Q: What does ML-r2SCAN with hybrid band edges give for a-Hf$_{0.6}$La$_{0.4}$O$_{1.8}$ on top of GaN (remark: a learned potential made the glass; this method failed a lab check)?
A: The electron barrier is 1.85 eV.

Task: estimate the ML-r2SCAN with hybrid band edges result for a-Tm$_{2}$O$_{3}$ on top of Ge (remark: a learned potential made the glass; this method failed a lab check; 4f levels left out).
Answer: electron barrier 2.61 eV